Surrogate-model predictions

formula; method; remark; result
ZrCl2(0001) (R3m) grown on Pb2O3(10-1) (P2_1/c); estimated r²SCAN+rVV10; -; work of separation (WoS) 0.31 J m⁻²
I-42d AgAlSe2(101) on F-43m ScPdSb(110); estimated r²SCAN+rVV10; -; work of separation (WoS) 1.35 J m⁻²
YB2(10-11) (P6/mmm) grown on BaAgSb(0001) (P6_3/mmc); estimated r²SCAN+rVV10; this method failed a lab check: work of separation; work of separation (WoS) 0.71 J m⁻²
Fd-3m LaPt2(110) on Pnma Co2Si(100); estimated r²SCAN+rVV10; -; work of separation (WoS) 3.32 J m⁻²
TaN(100) (Fm-3m) grown on Tm(0001) (P6_3/mmc); estimated r²SCAN+rVV10; -; work of separation (WoS) 3.02 J m⁻²
LiZn(111) (Fd-3m) grown on CaCN2(01-12) (R-3m); estimated r²SCAN+rVV10; this method failed a lab check: work of separation; work of separation (WoS) 0.8 J m⁻²
LiPb(10-11) (R-3m) grown on Sr2Ge(001) (Pnma); estimated r²SCAN+rVV10; this method failed a lab check: work of separation; work of separation (WoS) 0.99 J m⁻²
I4/mcm Mo5Si3(110) on Pm-3m NiAl(110); estimated r²SCAN+rVV10; -; work of separation (WoS) 3.52 J m⁻²
film of Tl(0001) on PtSi(210); estimated r²SCAN+rVV10; this method has passed no lab check, and failed one on pairs that react; interfacial cleavage energy 1.33 J m⁻²
Nb(111) (Im-3m) grown on Sr2Si(010) (Pnma); estimated r²SCAN+rVV10; this method failed a lab check: work of separation; work of separation (WoS) 2.29 J m⁻²
Ti2GaC(0001) (P6_3/mmc) grown on WB(001) (I4_1/amd); estimated r²SCAN+rVV10; -; work of separation (WoS) 5.44 J m⁻²
Ge(100) (Fd-3m) grown on Sr2ZnN2(001) (I4/mmm); estimated r²SCAN+rVV10; -; work of separation (WoS) 1.84 J m⁻²
RbNdO2(0001) (R-3m) grown on ZrO2(110) (P2_1/c); estimated r²SCAN+rVV10; -; work of separation (WoS) 0.43 J m⁻²
BaAg5(0001) (P6/mmm) grown on LiF(100) (Fm-3m); estimated r²SCAN+rVV10; this method failed a lab check: work of separation; work of separation (WoS) 0.45 J m⁻²
YSi2(001) (I4_1/amd) grown on SnO(001) (P4/nmm); estimated r²SCAN+rVV10; this method failed a lab check: work of separation; work of separation (WoS) 0.93 J m⁻²
KCl(100) (Fm-3m) grown on SrCuAs(10-10) (P6_3/mmc); estimated r²SCAN+rVV10; -; work of separation (WoS) 0.56 J m⁻²